Surrogate-model predictions

ML-predicted r2SCAN+rVV10 run on Pt₅Se₄ (001) (P2₁/c) deposited on ZrSe₃ (001) (P2₁/m) (remark: this method failed a lab check: work of separation) finished: work of separation = 0.57 J m-2
ML-predicted r2SCAN+rVV10 run on Ag (110) (Fm3̄m) deposited on Nb₂O₅ (001) (C2/c) (remark: this method failed a lab check: work of separation) finished: work of separation = 0.58 J m-2
ML-predicted r2SCAN+rVV10 run on orthorhombic perovskite-structured LaScO₃ (010) with an Au (111) overlayer (remark: this method failed a lab check: a work of adhesion's change between two substrates) finished: work of separation = 1.14 J m-2
ML-predicted r2SCAN+rVV10 run on ScCl₃ (0001) (R3̄) deposited on LiO (0001) (P6₃/mmc) finished: work of separation = 0.3 J m-2
ML-predicted r2SCAN+rVV10 run on Na (100) (Im3̄m) deposited on ScNi₂ (100) (Fd3̄m) finished: work of separation = 1.27 J m-2
ML-predicted r2SCAN+rVV10 run on sinoite-structured Si₂N₂O (010) with a Pb (111) overlayer (remark: this method failed its lab check) finished: work of separation = 0.82 J m-2
ML-predicted r2SCAN+rVV10 run on Fd-3m HfW2(110) on Pnma HfSi(110) finished: work of separation = 4.87 J m-2
ML-predicted r2SCAN+rVV10 run on W₂B (001) (I4/mcm) deposited on AuZn (100) (Pm3̄m) finished: work of separation = 3.67 J m-2
ML-predicted r2SCAN+rVV10 run on P6222 TaGe2(10-10) on I4/mmm Li2CN2(101) (remark: this method failed a lab check: work of separation) finished: work of separation = 1.08 J m-2
ML-predicted r2SCAN+rVV10 run on PdAs₂ (111) (Pa3̄) deposited on Os (0001) (P6₃/mmc) finished: work of separation = 3.37 J m-2
ML-predicted r2SCAN+rVV10 run on ilmenite-structured MgTiO₃ (0001) with a CuZn (110) overlayer (remark: this method failed a lab check: a work of adhesion's change between two substrates) finished: work of separation = 0.77 J m-2
ML-predicted r2SCAN+rVV10 run on WC (101̄0) (P6̄m2) deposited on PrB₆ (111) (Pm3̄m) finished: work of separation = 3.01 J m-2
ML-predicted r2SCAN+rVV10 run on Li (110) (Im3̄m) deposited on SnWO₄ (010) (Pnna) (remark: this method failed a lab check: work of separation) finished: work of separation = 2.07 J m-2
ML-predicted r2SCAN+rVV10 run on Ta₂Se (001) (P4/nmm) deposited on BaS₃ (001) (P4̄2₁m) (remark: this method failed a lab check: work of separation) finished: work of separation = 0.31 J m-2
ML-predicted r2SCAN+rVV10 run on V₅Si₃ (110) (I4/mcm) deposited on Sb (011̄5) (R3̄m) finished: work of separation = 2.65 J m-2
ML-predicted r2SCAN+rVV10 run on Mg (0001) (P6₃/mmc) deposited on CuAl (112̄) (C2/m) finished: work of separation = 1.83 J m-2
ML-predicted r2SCAN+rVV10 run on YCo₅ (112̄1) (P6/mmm) deposited on HgIn (011̄2) (R3̄m) finished: work of separation = 2.65 J m-2
ML-predicted r2SCAN+rVV10 run on Cu₃PSe₄ (010) (Pmn2₁) deposited on CaGa₂As₂ (101̄4) (R3̄m) finished: work of separation = 0.57 J m-2
ML-predicted r2SCAN+rVV10 run on MoP₂ (021) (Cmc2₁) deposited on NbSb₂ (101̄) (C2/m) finished: work of separation = 1.43 J m-2
ML-predicted r2SCAN+rVV10 run on PrPt₂ (111) (Fd3̄m) deposited on YSi₂ (001) (I4₁/amd) finished: work of separation = 3.22 J m-2
ML-predicted r2SCAN+rVV10 run on P63/mmc Hf3Al3C5(0001) on P-31c Ti3O(0001) finished: work of separation = 3.25 J m-2
ML-predicted r2SCAN+rVV10 run on Fd-3m MgCu2(111) on P-3m1 Ni2In3(01-11) finished: work of separation = 2.38 J m-2
ML-predicted r2SCAN+rVV10 run on Fm-3m LaH2(111) on Fd-3m YRh2(111) finished: work of separation = 2.18 J m-2
ML-predicted r2SCAN+rVV10 run on Co₂AlSi₂ (112̄0) (P3̄m1) deposited on SiC₂N₄ (110) (Pn3̄m) (remark: this method failed a lab check: work of separation) finished: work of separation = 0.7 J m-2
ML-predicted r2SCAN+rVV10 run on Pm (0001) (P6₃/mmc) deposited on Os (0001) (P6₃/mmc) finished: work of separation = 3.96 J m-2
ML-predicted r2SCAN+rVV10 run on MgB₂ (101̄1) (P6/mmm) deposited on InAs (111)A (F4̄3m) (remark: this method failed a lab check: work of separation) finished: work of separation = 1.04 J m-2
ML-predicted r2SCAN+rVV10 run on Ni₃C (011̄2) (R3̄c) deposited on SrCl₂ (110) (Fm3̄m) (remark: this method failed a lab check: work of separation) finished: work of separation = 0.92 J m-2
ML-predicted r2SCAN+rVV10 run on Y₅Si₃ (0001) (P6₃/mcm) deposited on RbSmSe₂ (0001) (R3̄m) (remark: this method failed a lab check: work of separation) finished: work of separation = 0.9 J m-2
ML-predicted r2SCAN+rVV10 run on LaRh₂ (100) (Fd3̄m) deposited on MgSc₂S₄ (100) (Fd3̄m) (remark: this method failed a lab check: work of separation) finished: work of separation = 1.97 J m-2
ML-predicted r2SCAN+rVV10 run on V₂AlC (101̄0) (P6₃/mmc) deposited on MoC (101̄1) (P6̄m2) finished: work of separation = 2.75 J m-2
ML-predicted r2SCAN+rVV10 run on MoO₂ (100) (P4₂/mnm) deposited on KErS₂ (101̄4) (R3̄m) (remark: this method failed a lab check: work of separation) finished: work of separation = 0.58 J m-2
ML-predicted r2SCAN+rVV10 run on IrSi (011) (Pnma) deposited on MnPt (001) (P4/mmm) finished: work of separation = 3.65 J m-2